Estimated by a model fitted to DFT

{"compound": "PtSb(10-10) on top of BiInO3(100)", "method": "ML-predicted r2SCAN+rVV10", "remark": "this method failed a lab check: work of separation", "work of separation [J/m²]": 0.7}
{"compound": "VIr3(111) on top of c-BN(111)B", "method": "ML-predicted r2SCAN+rVV10", "remark": "this method failed a lab check: work of separation", "work of separation [J/m²]": 3.1}
{"compound": "TaTe4(100) on top of Pd(111)", "method": "ML-predicted r2SCAN+rVV10", "work of separation [J/m²]": 1.7}
{"compound": "TiSi2(010) (C54 structure)–Cu(111) interface", "method": "ML-predicted r2SCAN+rVV10", "remark": "this method has passed no lab check, and failed one on pairs that react", "work of separation [J/m²]": 3}
{"compound": "IrO2(110) (rutile type)–Pt3Sn(111) interface", "method": "ML-predicted r2SCAN+rVV10", "remark": "this method has passed no lab check, and failed one on pairs that react", "work of separation [J/m²]": 2.3}
{"compound": "Ni(111) on top of FeRh(100)", "method": "ML-predicted r2SCAN+rVV10", "work of separation [J/m²]": 4.9}
{"compound": "YNi2(111) on top of ZrB12(111)", "method": "ML-predicted r2SCAN+rVV10", "work of separation [J/m²]": 5.6}
{"compound": "AlB2(0001) on top of CaWO4(001)", "method": "ML-predicted r2SCAN+rVV10", "remark": "this method failed a lab check: work of separation", "work of separation [J/m²]": 1}
{"compound": "ZrGe(010) on top of SrGa4(101)", "method": "ML-predicted r2SCAN+rVV10", "work of separation [J/m²]": 1.8}
{"compound": "Hf5Al3N(10-11) on top of CuAl2(101)", "method": "ML-predicted r2SCAN+rVV10", "work of separation [J/m²]": 3.2}
{"compound": "TmIn3(100) on top of NiS(11-20)", "method": "ML-predicted r2SCAN+rVV10", "work of separation [J/m²]": 2.2}
{"compound": "MoB2(10-11) on top of HfTe5(021)", "method": "ML-predicted r2SCAN+rVV10", "work of separation [J/m²]": 1.9}